Within ML-r²SCAN, a crystalline Nb3HfC4 electrode on a-ZrO2 (remark: a learned potential made the glass) is found to have an unrelaxed work of adhesion of 1.9 J m-2. ZnIn2Ga2O7 (P63mc) was studied in ML-r²SCAN, where its static k value equals 11.